Surrogate-model predictions

## YPtSb(110) (F-43m) on SiO2(01-11) (P3221)
surrogate r²SCAN+rVV10 results
interfacial work of separation: 1.89 J/m2

## P42/nmc Nb4O5(100) on Pnma HfSi(001)
surrogate r²SCAN+rVV10 results
interfacial work of separation: 2.9 J/m2

## Co2FeGa(100) (Fm-3m) on TaSi2(10-10) (P6422)
surrogate r²SCAN+rVV10 results
interfacial work of separation: 4.52 J/m2

## AlTi4N3(0001) (P63/mmc) on MgAl2C2(0001) (P-3m1)
surrogate r²SCAN+rVV10 results
remark: this method failed a lab check: work of separation
interfacial work of separation: 3.01 J/m2

## Fd-3m TiW(100) [bcc (100)] on R-3m NaYS2(10-14)
surrogate r²SCAN+rVV10 results
remark: this method failed a lab check: work of separation
interfacial work of separation: 1.17 J/m2

## ScAl3(100) (Pm-3m) on Ti3Al(0001) (P63/mmc)
surrogate r²SCAN+rVV10 results
interfacial work of separation: 3.49 J/m2

## Cd(0001) on LaPO4(001) (monazite structure)
surrogate r²SCAN+rVV10 results
remark: this method failed a lab check: a work of adhesion's change between two substrates
interfacial work of separation: 0.43 J/m2

## LiTl(110) (Pm-3m) on V(110) (Im-3m)
surrogate r²SCAN+rVV10 results
interfacial work of separation: 2.49 J/m2

## P4/mbm V3B2(201) on P63/mmc Hf3Al3C5(0001)
surrogate r²SCAN+rVV10 results
interfacial work of separation: 3.33 J/m2

## Pm-3m CoGa(110) on I4/mmm La2BiO2(103)
surrogate r²SCAN+rVV10 results
interfacial work of separation: 1.34 J/m2

## Ba3SiO5(001) (I4/mcm) on Ca2Si(001) (Pnma)
surrogate r²SCAN+rVV10 results
interfacial work of separation: 0.68 J/m2

## Sc2C(0001) (P-3m1) on LaS(100) (Fm-3m)
surrogate r²SCAN+rVV10 results
interfacial work of separation: 1.32 J/m2

## Os(0001) coating on MgCO3(10−14)
surrogate r²SCAN+rVV10 results
remark: this method failed a lab check: a work of adhesion's change between two substrates
interfacial work of separation: 0.65 J/m2

## Ni(001) coating on YAlO3(100)
surrogate r²SCAN+rVV10 results
remark: this method failed a lab check: a work of adhesion's change between two substrates
interfacial work of separation: 1.81 J/m2

## TaP(001) (I41md) on BaS3(001) (P-421m)
surrogate r²SCAN+rVV10 results
remark: this method failed a lab check: work of separation
interfacial work of separation: 3.14 J/m2

## Pt2Si(112) (I4/mmm) on Ir(111) (Fm-3m)
surrogate r²SCAN+rVV10 results
interfacial work of separation: 3.81 J/m2

## Fm-3m RbF(100) on Fd-3m MgAl2O4(100)
surrogate r²SCAN+rVV10 results
interfacial work of separation: 1.29 J/m2

## Zr2Ni(101) (I4/mcm) on Nb3Si(100) (P42/n)
surrogate r²SCAN+rVV10 results
interfacial work of separation: 3.81 J/m2

## Pbcn Mo2C(111) on Fm-3m Ir(100)
surrogate r²SCAN+rVV10 results
interfacial work of separation: 5.2 J/m2

## Zr(0001) on N-ended TaN(11−21) (ε-TaN structure)
surrogate r²SCAN+rVV10 results
remark: this method has passed no lab check, and failed one on pairs that react
interfacial work of separation: 4.46 J/m2

## Pm-3m ThTe(100) on P63/mmc Pt2Si3(0001)
surrogate r²SCAN+rVV10 results
interfacial work of separation: 3.92 J/m2

## PdSb2(111) (Pa-3) on LaNi2(111) (Fd-3m)
surrogate r²SCAN+rVV10 results
interfacial work of separation: 2.68 J/m2

## SrRuO3(010) (Pnma) on FePt(100) (P4/mmm)
surrogate r²SCAN+rVV10 results
interfacial work of separation: 3.98 J/m2

## Ta5Ge3(110) (I4/mcm) on K2Te(111) (Fm-3m)
surrogate r²SCAN+rVV10 results
remark: this method failed a lab check: work of separation
interfacial work of separation: 0.76 J/m2